Bi2 Cs2 Hg1 K2 [P2_1/m] by ML-r2SCAN+rVV10 → hole effective mass mh* 1.7 m_e
Ba2 Ge3 O8 [P2_1/c] by ML-DFT-r2SCAN → hole effective mass mh* 16 m_e
Ca2SiO4 [R-3] by ML-DFT-r2SCAN → hole effective mass mh* 9 m_e
Cl4 F2 Nb1 Rb2 [I4/mmm] by ML-r2SCAN+rVV10 → hole effective mass mh* 23 m_e
La3Fe6Cu3Tc2O22 [I4/mmm] by ML-DFT-r2SCAN → hole effective mass mh* 4 m_e
Cu2 O4 Zn1 [I4_1/a] by ML-r2SCAN+U → hole effective mass mh* 4 m_e
Cl3 H10 Ho1 Ni9 O9 [P-1] by ML-r2SCAN+rVV10 → hole effective mass mh* 9 m_e
B1 Fr1 H4 [F-43m] by ML-DFT-r2SCAN → hole effective mass mh* 4 m_e
Li2BiSbTe4 [P2/m] by ML-r2SCAN+rVV10 → hole effective mass mh* 0.4 m_e
SrCa2Te3 [Fm-3m] by ML-r2SCAN+rVV10 → hole effective mass mh* 0.6 m_e
K16 Os1 S40 Ti15 [P1] by ML-DFT-r2SCAN → hole effective mass mh* 8 m_e
Ge2 Os1 Pd1 Zr2 [I-42d] by ML-DFT-r2SCAN → hole effective mass mh* 1.3 m_e
Ba2 O4 Si1 [Pnma] by ML-DFT-r2SCAN → hole effective mass mh* 4 m_e
Cs1 F6 Mg1 Ti1 [Imma] by ML-r2SCAN+U → hole effective mass mh* 34 m_e
Cl2 O5 Sc2 Sr3 [I4/mmm] by ML-DFT-r2SCAN → hole effective mass mh* 1.7 m_e
F4 I1 Rb5 [C2/m] by ML-r2SCAN+rVV10 → hole effective mass mh* 2.6 m_e
Ag1 Ga1 Te3 [C2/c] by ML-r2SCAN+rVV10 → hole effective mass mh* 0.4 m_e
Cs6 Ge1 S6 Se3 Si2 [Cc] by ML-HSE06 + spin-orbit coupling → hole effective mass mh* 8 m_e
Ag1 Cu3 Mg2 O2 S6 Si2 [P1] by ML-DFT-r2SCAN → hole effective mass mh* 2.0 m_e
Ga2 P2 Rb2 Se1 [C2/m] by ML-DFT-r2SCAN → hole effective mass mh* 0.9 m_e
Ba6 O32 Pb9 Ra2 Ti3 [Cc] by ML-DFT-r2SCAN → hole effective mass mh* 3 m_e
K2 Mo1 O6 Se1 [P2_1/c] by ML-DFT-r2SCAN → hole effective mass mh* 13 m_e
Cr2 F6 Hf3 O4 [P-1] by ML-r2SCAN+U → hole effective mass mh* 8 m_e
Bi1 Br5 H14 O12 Pd2 [P2_1] by ML-r2SCAN+rVV10 → hole effective mass mh* 8 m_e